Rough figures, taken from calculations and perturbed at random

h-BN (P63/mmc), O_N-Si_B complex; approximate HSE06 (remark: O_N–Si_B(-2) may not be converged); binding energy (positive if they attract) (O_N(-1) + Si_B(-1) → O_N–Si_B(-2)) 2.23 eV
Rh (Fm-3m), Ti_Rh-V_Rh pair, fcc; approximate r2SCAN; kinetic barrier to long-range diffusion (in all three dimensions) 1.62 eV
diamond cubic Si (Fd-3m), In_Si substitution paired with a C atom at an interstitial site; approximate HSE06; thermodynamic 0/-1 level above the valence band 1.14 eV
rock-salt TiN, Ni_Ti–V_Ti complex; approximate r2SCAN; long-range migration barrier (in all three dimensions) 2.16 eV
polar orthorhombic HfO2, C-on-O substitution paired with Si occupying one Hf site at nearest-neighbour distance; approximate HSE06 (remark: the host may rearrange around C_O–Si_Hf(+6); C_O–Si_Hf(+6) may not be converged; the host may rearrange around C_O(+6); C_O(+6) may not be converged); stabilization energy of the pair in C_O(+6) + Si_Hf(0) → C_O–Si_Hf(+6) 2.03 eV
α-Al2O3, nearest-neighbour configuration of C at a site normally held by O and substitutional Ti on the Al site; approximate HSE06; complex binding energy, C_O(+2) + Ti_Al(+1) → C_O–Ti_Al(+3) 0 eV
bixbyite Y2O3, H_i-H_i complex; approximate HSE06; energy lowering upon pairing, H_i(-1) + H_i(+1) → H_i–H_i(0) 0.57 eV
rhombohedral LaAlO3, N on O's site next to a vacancy of O; approximate HSE06 (remark: N_O–v_O(+5) may not be converged); stabilization energy of the pair in N_O(+3) + v_O(+2) → N_O–v_O(+5) -0.99 eV
4H-SiC, As_Si-S_C pair; approximate HSE06; transition level for +3/+2 relative to the VBM 1.41 eV
Ge (Fd-3m), vacancy-mediated N diffusion, diamond-cubic, on Ge's site, paired with a vacancy of Ge, charge -2, unpaired electrons: 1; approximate r2SCAN (remark: The search reached its limit of time before it had tried every likely hop, so a lower path is likelier than usual; r2SCAN's barrier changed by +0.30 eV from the smaller supercell to the larger, so it may not be converged in the cell's size; At the lowest form or the saddle a carrier is only weakly bound, and spreads over much of the supercell); migration energy (in all three dimensions) 2.55 eV
monoclinic ZrO2 (P21/c), La on Zr's site next to N on O's site; approximate HSE06 (remark: the host may rearrange around La_Zr–N_O(+5); La_Zr–N_O(+5) may not be converged; the host may rearrange around La_Zr–N_O(+4)); transition level below conduction band (+5/+4) 4.7 eV
HfZrO4 (Pc), F on O's site next to N on O's site, an ordered alloy; approximate HSE06; binding energy of the pair in charge state -2 0.18 eV
2H-WSe2 (P63/mmc), complex of a Ta_W substitution and a V_Se vacancy; approximate HSE06; binding energy (positive if they attract) (Fermi level at the conduction band's bottom) -0.34 eV
MoS2, interstitial B carrying total charge -1, bulk 2H; approximate r2SCAN; migration barrier (within the (0 0 1) plane) 0.98 eV
anatase (TiO2), one N atom in place of a host O atom as a nearest neighbour of N on the O sublattice; approximate HSE06 (remark: the host may rearrange around N_O(+3); a level of N_O–N_O may be missing); binding energy of the pair in charge state +2 3.95 eV
β-Si3N4, complex of Ge occupying one Si site and the Al-on-Si substitution at nearest-neighbour separation; approximate HSE06; neutral binding energy -0.46 eV
InGaZnO4 (P2/m), complex of a Hf atom occupying an In site and a vacancy on the O site, an ordered alloy; approximate HSE06; +3/+1 ionization level above the VBM 2.38 eV
bixbyite In2O3, F on O's site next to a vacancy of O; approximate HSE06; transition level above valence band (+2/+1) 1.88 eV
wurtzite AlN, Y at a site normally held by Al paired with Ge at a site normally held by Al at nearest-neighbour distance; approximate HSE06 (remark: the host may rearrange around Ge_Al–Y_Al(-1)); binding energy of the complex formed via Ge_Al(-1) + Y_Al(0) → Ge_Al–Y_Al(-1) -0.21 eV
zinc-blende CdTe, Ag_Cd-As_Te complex; approximate HSE06 (remark: the host may rearrange around Ag_Cd–As_Te(0)); transition level above valence band (+2/0) 0.36 eV
ZrSiO4 (I41/amd), complex of N replacing an O atom and a vacancy on the O site; approximate HSE06; location of ε(-1/-3) above the valence band edge 5.69 eV
bixbyite Sc2O3, Br(i) in charge state -1; approximate r2SCAN (remark: In r2SCAN a form with the displaced host atom further from the guest, or the host further rearranged, lies up to 1.2 eV below the lowest compact form); long-range migration barrier (in all three dimensions) 1.78 eV
wurtzite GaN, Ge substituting for Ga in the first coordination shell of one H atom in an interstitial position; approximate HSE06; reaction energy gain for Ge_Ga(+1) + H_i(+1) → Ge_Ga–H_i(+2) -0.81 eV
rhombohedral YOF, Mn atom at an interstitial site carrying total charge +2, unpaired electrons: 5; approximate r2SCAN (remark: In r2SCAN the search met a form with two or more host atoms on other elements' sites, 2.6 eV under the path's top); hopping barrier for long-range diffusion (within the (0 0 1) plane) 2.75 eV